Neural-network predictions for materials that may not exist (not first-principles results).

According to ML-DFT (r2SCAN), Li₃MgGa₂ (C2/m, No. 12) has a B0 of 37.4 GPa.
At the ML-DFT (r2SCAN) level, LiAgO (I4/mmm, No. 139) shows a conduction-band effective mass of 0.62 m₀.
According to ML-DFT (r2SCAN), C₃H₃O₂Br (Cmc2₁, No. 36) has an εs of 4.19.
At the ML-r2SCAN with HSE06 band edges level, a Ge-on-Te substitution (GeTe) in Sb₃AsTe₆ (R3m, No. 160) (at the chemical potential limit most favorable to the defect) (remark: further charges may be stable) shows a formation energy for EF in the middle of the band gap of 0.80 eV.
At the ML-r2SCAN+rVV10 with HSE06 band edges level, Sb(0001) on YAlO3(001) (orthorhombic perovskite structure) shows a ΦBn of 3.99 eV.
According to ML-r2SCAN+rVV10 with HSE06 band edges, a W(111) (Im-3m) contact to RuAs₂(101) (Pnnm) (remark: this method failed a lab check) has a ΦBn of 0.41 eV.
At the ML-r2SCAN+rVV10 level, the (131) surface of Ba5CaSe6 (C2/m) (from the bulk band edges) shows an ionization energy of 4.56 eV.
At the ML-DFT (r2SCAN) level, a (01-12)-oriented surface of TlPb₂As₂ (R-3m, No. 166) shows an electron work function of 4.08 eV.
At the ML-DFT (r2SCAN) level, a (001)-oriented surface of Ca₂CoO₃ (Immm, No. 71) shows an ionization energy of 2.90 eV.
According to ML-DFT (r2SCAN), dilute-limit Cr incorporation in Cu (Fm-3m, No. 225) has an impurity solution energy relative to its pure element of 0.62 eV.
At the ML-r2SCAN+rVV10 level, CaAlGeN₃ (P6₃/m, No. 176) shows a predicted VBM–CBM gap of 3.14 eV.
At the ML-hybrid DFT (HSE06) level, NiScGaO4 (Imma) shows a high-frequency dielectric constant ε∞ of 3.95.